| Compound | Method | Remark | Separation work [J/m2] |
|---|---|---|---|
| BaI2(100) deposited on SmSF(001) | ML-r2SCAN+rVV10 | this method failed a lab check | 0.4 |